Neural-network predictions for possibly hypothetical materials (not calculations)

[ML-r²SCAN+U] lanthanum borogermanate [P3121, #152], Ge–B antisite pair, charge: 0: site-exchange energy for two neighboring atoms = 1.68 eV
[ML-r²SCAN] Co2MnGa [Fm-3m], Co and Mn on each other's sites, charge: 0: site-exchange energy for two neighboring atoms = -0.04 eV
[ML-r²SCAN] PtIr3 [Pm-3m, #221], Ir–Pt antisite pair, charge: 0: site-exchange energy for two neighboring atoms = 0.07 eV
[ML-r²SCAN] Fe7Co [Im-3m, #229], Co–Fe antisite pair, charge: 0: site-exchange energy for two neighboring atoms = -0.10 eV